Properties predicted by machine learning for real and hypothetical materials

When NaCl5 (Cm) is calculated with ML-HSE06, the estimated band gap is 3.37 eV.